Neither calculated nor measured, every value below is a machine-learned model's estimate of what the named method would find. Some random noise has been added.

The surrogate DFT-r2SCAN functional places the interfacial segregation energy for an interstitial Zr atom at the Pd/Si(111) interface (remark: an idealized interface) at about -1.8 eV.
Within the surrogate DFT-HSE06 approximation, the binding energy (positive if they attract) (between neutral defects) for the Pd_Si–Auᵢ complex in zinc-blende SiGe (long-range-ordered alloy) takes the value about 1.65 eV.
The value we adopt for the surrogate DFT-r2SCAN work of separation (relaxed separated slabs minus the joined interface, per unit area, with the impurity on its preferred side) of Ni(111) bonded to rutile-type RuO2(110) with 2.6e14 S atoms per square centimetre in between (remark: not checked against measurements) is 0.9 J m-2.
Surrogate DFT-HSE06 predicts the binding energy Eb (positive = bound) for neutral pair from neutral constituents for Ca on Ge's site next to Sc on Si's site in zinc-blende SiGe (F-43m, an ordered alloy) to be 2.3 eV.
With exchange and correlation described by surrogate DFT-r2SCAN, the bulk-to-interface segregation energy for Te substituting for Si at the buried interface of Hf0.6Mg0.4O1.6-covered Si(001) (remark: an idealized interface; a learned potential made the glass) is -0.4 eV.
Next is a Br–Co defect pair (Br_Si–Co_i) in zinc-blende SiGe (alloy in an ordered configuration), where surrogate DFT-HSE06 puts the Eb (positive if bound) for neutral pair from neutral constituents at 1.9 eV.
For a system consisting of the complex formed when interstitial Na joins a vacancy decorated with three N on adjacent substitutional sites in Si, the surrogate DFT-HSE06 interstitial binding energy (relative to the existing neutral cluster and a distant neutral interstitial, positive if bound) is 3.5 eV.
Q: What is the surrogate r2SCAN+rVV10 interfacial work of separation (both surfaces relaxed, impurity retained by the one that binds it more strongly) for Pd(111) deposited over Cl at 0.53 monolayer coverage on TiO2(101) (rutile type) (remark: this method failed a lab check: a work of adhesion's change between two substrates)? A: 0.5 J m-2.
Result for the Nb–O complex (Nb_B–O_As) in cubic boron arsenide (F-43m), surrogate DFT-HSE06 level, binding energy (isolated defects minus complex) for neutral pair from neutral constituents: 3.4 eV.
